Source of all values: a machine-learned model estimating the named method's output, not calculations or measurements. Some random noise has been added.

ML-estimated HSE06 predicts the stepwise interstitial binding energy for an interstitial Pt atom attached to a single C4V defect in Si (remark: all defects neutral) to be 1.29 eV.
We consider wolframite-type MgWO4(010) coated with Ir(111), with Cr at a coverage of 0.55 ML at the boundary (remark: this method failed a lab check: a work of adhesion's change between two substrates), for which the ML-estimated r2SCAN+rVV10 interfacial work of separation is 1.9 J/m2.
The interfacial work of separation that ML-estimated r2SCAN assigns to the Zn(0001)/β-NaFeO2-type LiGaO2(100) interface after the addition of 4.2e14 C atoms per square centimetre (remark: not checked against measurements) is about 1.0 J/m2.
For a system consisting of Ge occupying one Cu site adjacent to one Pd atom in an interstitial position in cuprite Cu2O, the ML-estimated HSE06 pair binding energy (neutral charge states, negative if unbound) is 2.1 eV.
The ML-estimated HSE06 result for the binding energy of the Nb_i defect and C at a site normally held by O on neighbouring sites in bixbyite Y2O3 (remark: all defects neutral) is 6.20 eV.
The binding energy (drop in energy from two distant neutral defects to one neutral pair) for the In-on-Ti substitution as a nearest neighbour of a single F atom replacing O in rutile TiO2, according to ML-estimated HSE06, is 3.4 eV.
Note that the ML-estimated HSE06 total binding energy (fully separated minus clustered, neutral charge states throughout) for the vacancy-dopant cluster Sn3InV in germanium is 2.8 eV.
Based on ML-estimated HSE06, the binding energy (neutral pair relative to its separate neutral parts, positive if bound) for a defect pair in germanium with the H-on-Ge substitution next to Al substituting for Ge is estimated at about 0.58 eV.
The predicted pair binding energy for a single Ag interstitial as a nearest neighbour of the P-on-Si substitution in silicon (remark: all defects neutral), using ML-estimated HSE06, is 0.45 eV.
The entry for an empty Te lattice site immediately neighbouring N substituting for Mo in monolayer MoTe2 records the ML-estimated HSE06 association energy (energy released on pairing, with all species neutral) as 2.3 eV.
The ML-estimated r2SCAN data give the interface segregation energy (lowest-energy interface site minus semiconductor bulk site) for the Fe interstitial at the interface of Si(001) with an overlayer of V3Ge (remark: an idealized interface) as -1.7 eV.
For a pair of adjacent defects in CdTe comprising one P atom in place of a host Te atom and one Mn atom in place of a host Cd atom, we find the ML-estimated HSE06 association energy (energy released on pairing, with all species neutral) to be 1.42 eV.
The pair binding energy (energy of the isolated neutral defects minus that of the neutral pair) for a defect pair in Ge (Fd-3m) with the Nb interstitial next to a substitutional S atom, according to ML-estimated HSE06, is about 2.27 eV.
The pair binding energy (energy of the isolated neutral defects minus that of the neutral pair) for one B atom in place of a host Zn atom and the O_i defect in adjacent positions in the zinc-blende ZnSe lattice, according to ML-estimated HSE06, is 2.92 eV.
